This document contains no calculations or measurements, only machine-learned estimates of what each named method would give. Some random noise has been added.

Entry for the Cu(001)/TiN(001) (rock salt structure) interface with 1.1e15 O atoms per square centimetre (remark: not checked against measurements): estimated r2SCAN work of separation after relaxation = 1.51 J/m2.
Entry for Y-ended aluminium diboride-type YB2(11-21) coated with NiAl(110), with S at a coverage of 0.29 ML at the boundary (remark: this method has passed no lab check, and failed one on pairs that react): estimated r2SCAN+rVV10 separation energy per unit area (after relaxation, impurity kept on the side that minimizes the energy) = 1.0 J/m².
We consider Ag(111) deposited over 10.9 atoms of F per square nanometre on MoSi2(001) (molybdenum disilicide structure) (remark: this method has passed no lab check, and failed one on pairs that react), for which the estimated r2SCAN+rVV10 interfacial work of separation (both surfaces relaxed, impurity retained by the one that binds it more strongly) is 0.8 J/m2.
The estimated r2SCAN relaxed work of separation (cost per unit area of detaching the film, with the impurity on the more favourable face) for the Re(0001)/wolframite-type MgWO4(-111) junction incorporating B at an areal density of 6.0 nm^-2 (remark: not checked against measurements) is 1.2 J/m².
Note that the estimated r2SCAN+rVV10 relaxed separation work (lower of the values for leaving the impurity on the film or on the substrate) for the Ni(111)-on-N-ended ε-Fe2N-type Ta2N(-12-11) interface carrying Cr at an areal density of 2.0 nm^-2 (remark: this method has passed no lab check, and failed one on pairs that react) is 3.6 J/m².
